These calculated values have been blurred a little, so none is exact.

Here the unrelaxed W<sub>sep</sub> for crystalline Ru3Pt on amorphous ZrO2 with 4.5 O/nm² between them (remark: a learned potential made the glass) is given by approximate r²SCAN as 1.71 J m-2.
The entry for Sb on Sn's site next to a vacancy of Sn in rutile SnO2 (P42/mnm) (remark: the host may rearrange around Sb_Sn–v_Sn(0); Sb_Sn–v_Sn can rearrange into a lower defect) records the approximate HSE metastable (−/0) thermodynamic transition level below the conduction band edge as about 0.9 eV.
The short answer is that the approximate dielectric-dependent hybrid+SOC barrier height for electrons going from BaZr<sub>0.25</sub>Ti<sub>0.75</sub>O<sub>3</sub> to SrZr<sub>0.75</sub>Hf<sub>0.25</sub>O<sub>3</sub> for BaZr0.25Ti0.75O3/SrZr0.75Hf0.25O3 on BaZr0.25Ti0.75O3(001) (remark: this method failed a lab check: barrier for electrons) is about 2.3 eV.
The approximate r²SCAN+rVV10 with HSE06 band edges functional places the barrier height for electrons going from CdS to Ca<sub>3</sub>PN for the cubic Ca<sub>3</sub>PN(110)/cubic CdS(110) interface at 0.86 eV.
The approximate HSE06 (VASP, unrelaxed) number for the electron Schottky barrier shift Δφ<sub>Bn</sub> of the S dopant occupying Si site 1 in layer 2 of an amorphous Ti<sub>0.50</sub>(Si,Ge)0.50 contact to Si<sub>0.5</sub>Ge<sub>0.5</sub> (3 Ge and 1 Si nearest neighbors, sample 10) is about -0.37 eV.
For the n-SBH for the cubic ErSb(100)/trigonal HfS<sub>2</sub>(0001) contact (remark: this method failed a lab check: a barrier's change between two metals on one substrate; 4f levels left out), the approximate r²SCAN+rVV10 with HSE06 band edges value is about 0.00 eV.
Modelling diffusion of interstitial Co in wurtzite beryllium monoxide (P6<sub>3</sub>mc, #186, neutral charge state, unpaired electrons: 1) with approximate r²SCAN, one finds that the upper bound on the 3D migration barrier is about 1.11 eV.
The approximate r²SCAN result for the energy barrier for migration along [1 1 0] of B migration by the vacancy mechanism in TiSi2 (Fddd, C54, on Si's site, paired with a vacancy of Si) is about 0.71 eV.
The E<sub>seg</sub> per defect obtained with approximate r²SCAN for the Ir Σ11(113) GB in a 2× supercell with co-segregated interstitials Si (site 1) and B (sites 2 and 3) is -0.1 eV.
Based on approximate dielectric-dependent hybrid+SOC, the barrier height for holes going from Ba<sub>0.5</sub>Pb<sub>0.5</sub>TiO<sub>3</sub> to Y<sub>0.5</sub>Bi<sub>0.5</sub>Al<sub>0.25</sub>Sc<sub>0.75</sub>O<sub>3</sub> for the Ba<sub>x</sub>Pb<sub>1−x</sub>TiO<sub>3</sub> (x = 0.5)/Y<sub>0.5</sub>Bi<sub>0.5</sub>Al<sub>0.25</sub>Sc<sub>0.75</sub>O<sub>3</sub> heterojunction (substrate: LSAT(001)) is estimated at -0.01 eV.
Turning to the amorphous Ti<sub>0.50</sub>Ge<sub>0.50</sub> contact to Ge with As substituted for Ge at film site 12 (neighbours: 7 Ti, sample 2), the approximate HSE06+SOC electron Schottky barrier shift Δφ<sub>Bn</sub> amounts to about 0.0 eV.
The approximate HSE functional places the barrier height for electrons going from Si to Ge for the Ge/Si(111) interface at 0.4 eV.
The pairing energy (E<sub>F</sub> at the CBM, energy released on pairing) for the P-P pair (P<sub>Se</sub>–P<sub>Se</sub>) in 2H-tungsten(IV) selenide (P6<sub>3</sub>/mmc, #194) (remark: P_Se–P_Se(-2) has its parts in two layers), according to approximate HSE, is about -0.04 eV.
Approximate r²SCAN | Fe migration by the vacancy mechanism in La2O3 (P-3m1, hexagonal, on La's site, paired with a vacancy of La, charge -3, unpaired electrons: 5) | upper bound on the 3D migration barrier | 2.21 eV
